Learned estimates of DFT results for real and hypothetical materials (not simulated directly)

amorphous Ta49Hf34Al12Zr5 oxide; ML-r2SCAN+rVV10 (remark: a learned potential made the glass); E_form: -3.30 eV atom⁻¹